NdTc3(BO3)4 (R32) was studied in ML-r2SCAN+U and HSE06, where its static εr equals 13.
Within ML-r2SCAN meta-GGA, Ca3Ga2Ge4O14 (P321) is found to have a static εr of 19.
Within ML-r2SCAN meta-GGA, CdTiO₃ (cadmium metatitanate) (R3̄) is found to have a static εr of 21.
Within ML-r2SCANh, the barium thulium oxide Ba₃Tm₄O₉ (R3) is found to have a static εr of 26.
Within ML-r2SCAN meta-GGA, the magnesium aluminum hafnium arsenide MgAl₄HfAs₆ (Cm) is found to have a static εr of 11.
Cu3InO4 (C2/m) was studied in ML-r2SCAN+U and HSE06, where its static εr equals 10.
CaCuTiPmO₆ (R3) was studied in ML-HSE06 hybrid DFT, where its static εr equals 42.
Na2MnGeO4 (Pc) was studied in ML-r2SCAN, with HSE06's ε∞, where its static εr equals 5.9.
K₄SnO₄ (potassium orthostannate) (C2) was studied in ML-r2SCAN+rVV10, where its static εr equals 7.
Na₂Ca₄(O₂)₅ (P2₁/c) was studied in ML-r2SCAN+U and HSE06, where its static εr equals 9.
Within ML-r2SCAN+U, with PBEsol+U's ε∞, the magnesium chromium vanadium oxide Mg₄CrV₃O₁₂ (Cmmm) is found to have a static εr of 28.
Within ML-r2SCAN meta-GGA, the magnesium nickel oxide Mg₁₅NiO₁₆ (C2/c) is found to have a static εr of 10.